Surrogate-model predictions

Co_i-Ni_i in fluorite CaF2 was studied in surrogate DFT-HSE06 (remark: shallow levels aren't counted), where its (0/+) defect level above the top of the valence band equals 7.05 eV.

Within ML-estimated DFT-r2SCAN, interstitial chromium (Cr_i) diffusion in monoclinic Ga2O3 in C2/m (β-phase, doubly positive) is found to have a migration barrier of 0.69 eV.

Interstitial molybdenum (Mo_i) diffusion in monoclinic Al2O3 in C2/m (θ-phase, net charge +4) was studied in ML-estimated DFT-HSE06, where its migration barrier equals 1.77 eV.

Within ML-predicted DFT-HSE06, Cu_i-Ni_i in diamond cubic Si in Fd-3m is found to have a pair binding energy (Cu_i^0 + Ni_i^0 -> (Cu_i-Ni_i)^0, isolated defects minus complex) of 0.18 eV.